Formula  Space group  System  Method  Remark  Result
Na(110) (Im-3m)/La2O2S(0001) (P-3m1)  -  -  ML-r2SCAN+rVV10  this method failed a lab check  work of separation 0.42 J/m²
Pm-3m LaAlO3(110) on P42/nmc ZrO2(001)  -  -  ML-r2SCAN+rVV10  this method failed a lab check  work of separation 2.25 J/m²
(10-10)-oriented Mo2B surface  P63/mmc  -  ML-r2SCAN  -  surface energy 3.16 J/m2
MgB-terminated MgB2(10−14) (aluminium diboride structure) with a Cd(0001) overlayer  -  -  ML-r2SCAN+rVV10  this method failed a lab check  work of separation 1.32 J/m²
film of Hf4CuSi4 on ZnO(0001)  -  -  ML-r2SCAN with HSE06 band edges  this method failed a lab check  electron barrier -0.90 eV
NiRh2S4  Fd-3m  (311) surface  ML-r2SCAN  -  surface energy 1.03 J/m2
MgCa2AsMn4  C2/c  -  ML-r2SCAN+U  -  formation energy -0.30 eV/atom
(10-2)-oriented C4H6CoO6 surface  P21/c  -  ML-r2SCAN+U  -  surface energy 0.25 J/m2